Estimates, from a fitted model

For each compound: ML-estimated forbidden gap [eV]; ML-estimated volume per atom [Å³/atom]; ML-estimated thermal conductivity [W/m·K]; ML-estimated enthalpy of formation [eV/atom]
K₄SO₅: 4.93 17.3 1.4 -2.03
Rb2SiCu2S4: 3.04 23 0.9 -1.00
K₂Cu₃O₁₃Se₃: 2.60 14.3 2.2 -1.09
NaScP2S6: 2.57 23 1.7 -1.04
SrNiTi₂O₆: 2.42 11.2 2.4 -2.92
Ag₃As₀.₂₁Sb₀.₇₉S₃: 1.95 22 0.27 -0.19
Cu3In2S2: 1.07 17.9 10 -0.35
Cl₈Hg₃Sb₃Tl: 2.64 29 0.38 -0.79